InRu2Ge [P4/mmm] was studied in ML-r²SCAN, where its plasma energy equals 6.0 eV.

Nb3MnGa2C2 [P3m1] was studied in ML-r²SCAN, where its plasma energy equals 3.2 eV.

Within ML-r²SCAN, GaY [P-1] is found to have a plasma energy of 2.5 eV.

Within ML-r²SCAN, OsAc3 [Fddd] is found to have a plasma energy of 2.4 eV.

Within ML-r²SCAN, La8Sc3Al5Ge2Ir2 [P-62m] is found to have a plasma energy of 1.7 eV.

Within ML-r²SCAN, AuOsReAl2 [R3m] is found to have a plasma energy of 4.5 eV.

Fe3VSc2 [P-62c] was studied in ML-r²SCAN, where its plasma energy equals 2.5 eV.

Al2Pt3Dy [P6/mmm] was studied in ML-r²SCAN, where its plasma energy equals 5.6 eV.

Fe3MnZr3Ca [P-6] was studied in ML-r²SCAN, where its plasma energy equals 2.1 eV.

Zn7AgSr2 [P-4m2] was studied in ML-r²SCAN, where its plasma energy equals 5.6 eV.

Within ML-r²SCAN, PdZrAs [P6_3mc] is found to have a plasma energy of 2.4 eV.

Sr3YFeGe3Au [P2/m] was studied in ML-r²SCAN, where its plasma energy equals 1.5 eV.